Calculated results with some random noise added

hexagonal BN, Cl hopping between interstitial positions, charge state +1 | approximate r2SCAN (remark: The lowest form's or the saddle's largest moves, in the smaller cell and then in HSE06, add up to over 0.8 Å, so HSE06's value is less sure) | migration barrier (within the (0 0 1) plane) 0.12 eV
zinc-blende InP [F-43m], Mg on In's site next to a vacancy of In | approximate HSE06 (remark: Mg_In–v_In(0) can rearrange into a lower defect; the host may rearrange around Mg_In–v_In(0); Mg_In–v_In can rearrange into a lower defect; v_In(0) can rearrange into a lower defect; the host may rearrange around v_In(0); v_In can rearrange into a lower defect) | binding energy (positive if they attract) (Mg_In(-1) + v_In(0) + h⁺ → Mg_In–v_In(0)) 1.65 eV
anatase (TiO2), complex of Y at the Ti position and Y at the Ti position | approximate HSE06 | binding energy (positive if they attract) (Fermi level at mid-gap) -0.12 eV
hcp Ti, diffusion of Ti-site Au via Ti vacancies | approximate r2SCAN | migration barrier (within the (0 0 1) plane) 0.8 eV
hexagonal La2O3, Pd hopping between interstitial positions, charge state 0 | approximate r2SCAN | migration barrier (within the (0 0 1) plane) 0.55 eV
AlN, complex of C at the N position and Li at the Al position | approximate HSE06 (remark: C_N–Li_Al(+4) can rearrange into a lower defect; C_N–Li_Al(+4) may not be converged; C_N–Li_Al can rearrange into a lower defect) | binding energy (positive if they attract) (C_N(+3) + Li_Al(+1) → C_N–Li_Al(+4)) 6.08 eV
cubic diamond (C), complex of Al at a substitutional site and Al at a substitutional site | approximate HSE06 | transition level above valence band (+1/0) 0.53 eV
MgO [Fm-3m], B on Mg's site next to Ti on Mg's site | approximate HSE06 (remark: B_Mg–Ti_Mg can rearrange into a lower defect) | transition level above valence band (+1/0) 5.72 eV
tetragonal ZrSiO4 [No. 141], complex of Al at the Si position and F at the O position | approximate HSE06 | binding energy (positive if they attract) (between neutral defects) 6.44 eV
GaSb, O hopping between interstitial positions, charge state 0 | approximate HSE06 | migration barrier (in all three dimensions) 1.26 eV
bixbyite In2O3, complex of N at the O position and interstitial F | approximate HSE06 (remark: N_O–F_i(+4) can rearrange into a lower defect; N_O–F_i(+4) may not be converged; N_O–F_i(+3) can rearrange into a lower defect; N_O–F_i(+3) is lower with its parts further apart; N_O–F_i can rearrange into a lower defect) | transition level below conduction band (+4/+3) 1.77 eV
alpha-quartz SiO2, complex of Mg at the Si position and N at the O position | approximate HSE06 (remark: Mg_Si–N_O can rearrange into a lower defect) | transition level above valence band (+2/+1) 1.17 eV
monoclinic HfO2 [No. 14], complex of Ti at the Hf position and Zr at the Hf position | approximate HSE06 | binding energy (positive if they attract) (Fermi level at the host's own trapped hole's level) 0.03 eV
AlAs, Hf hopping between interstitial positions, charge state +1, unpaired electrons: 3 | approximate r2SCAN (remark: If the spin changes on the way, to 1 unpaired electrons, the barrier in r2SCAN could be as low as 1.39 eV) | migration barrier (in all three dimensions) 2.45 eV
zinc-blende SiGe [F-43m], vacancy of Si next to interstitial O, an ordered alloy | approximate HSE06 (remark: v_Si–O_i(-1) can rearrange into a lower defect; v_Si–O_i(-2) can rearrange into a lower defect) | transition level above valence band (-1/-2) 1.23 eV
monoclinic ZrO2, complex of Hf at the Zr position and a vacant Zr site | approximate HSE06 (remark: the host may rearrange around Hf_Zr–v_Zr(-1); Hf_Zr–v_Zr can rearrange into a lower defect) | transition level above valence band (-1/-4) 1.77 eV
3C-SiC, Zn hopping between interstitial positions, charge state +2 | approximate r2SCAN | migration barrier (in all three dimensions) 1.6 eV
BeO [P63mc], F migration by the interstitial mechanism, wurtzite, charge -1 | approximate r2SCAN | migration barrier (within the (0 0 1) plane) 0.54 eV
alpha-Al2O3, complex of Hf at the Al position and a vacant O site | approximate HSE06 | binding energy (positive if they attract) (Hf_Al(+1) + v_O(+1) → Hf_Al–v_O(+2)) -0.8 eV
2H-WSe2, complex of Cl at the Se position and Cl at the Se position | approximate HSE06 | binding energy (positive if they attract) (between neutral defects) 0.62 eV
ZnTe [F-43m], Sn migration by the vacancy mechanism, zinc-blende, on Zn's site, paired with a vacancy of Zn, charge 0 | approximate r2SCAN | migration barrier (in all three dimensions) 1.47 eV
W, diffusion of W-site In via W vacancies | approximate r2SCAN | migration barrier (in all three dimensions) 1.75 eV
CdTe, S hopping between interstitial positions, charge state 0 | approximate r2SCAN (remark: The final single points moved r2SCAN's barrier by +0.14 eV, so it depends on the k-points, or on which electronic state a run finds) | migration barrier (in all three dimensions) 0.28 eV
cubic Sc2O3 [Ia-3], F on O's site next to F on O's site | approximate HSE06 | transition level above valence band (-1/-2) 5.37 eV